hexagonal Dy (0001)/monoclinic BaBiO3 (111) by ML-r²SCAN+rVV10 with HSE06 band edges (remark: this method failed a lab check; 4f levels left out) -> n-type barrier height -0.5 eV
junction between ZnCdSe (18.75% Zn) and Zn0.1875Cd0.8125S0.6875Se0.3125, coherently strained to (001)-oriented Zn0.375Cd0.625Se by ML-HSE06 + spin-orbit coupling (remark: this method failed a lab check) -> valence-band offset (Zn0.1875Cd0.8125Se minus Zn0.1875Cd0.8125S0.6875Se0.3125) 0.3 eV
hexagonal ZnHf4C2N (space group No. 194) by ML-r2SCAN meta-GGA -> room-temperature resistivity 42 uOhm cm
cubic lead(II) telluride (PbTe) (space group No. 225), lead-site thallium by ML-r²SCAN+rVV10 with HSE06 band edges (remark: further charges may be stable) -> (0/+) donor level above the valence band 0.1 eV
a-Dy2O3/InP interface by ML-r²SCAN with hybrid band edges (remark: a learned potential made the glass; this method failed a lab check; 4f levels left out) -> conduction band offset (Dy2O3 relative to InP) 2.2 eV
LuTe3 homobilayer by ML-r²SCAN+rVV10 (remark: this method failed a lab check) -> separation work 0.39 J m-2
monoclinic diindium pentatelluride (In2Te5) (space group No. 9) by ML-r²SCAN and r²SCAN+rVV10 -> static k value 30
Fm-3m ZrO2(110) on P212121 ZnO2H2(101) by ML-r²SCAN+rVV10 with HSE06 band edges -> valence-band offset (ZrO2 minus ZnO2H2) 0.8 eV
Tl(0001) on BaSO4(100) (baryte structure) by ML-r²SCAN+rVV10 (remark: this method failed a lab check) -> work of interfacial separation per unit area 0.3 J m-2
crystalline AlW electrode on a-ZrO2, interfacial oxygen 7 nm⁻² by ML-r2SCAN meta-GGA (remark: a learned potential made the glass; this method failed a lab check) -> effective metal work function 3.8 eV
monoclinic CrSbSe (space group No. 14), chromium-on-antimony antisite defect, optimal growth conditions for forming the defect by ML-r²SCAN with HSE06 band edges (remark: further charges may be stable) -> formation energy ΔE_f with the Fermi level at the center of the bandgap 1.8 eV
Al0.4W0.3Si0.3O2.1 glass by an ML model of a learned potential -> mass density ρ_m 3.4 g/cm^3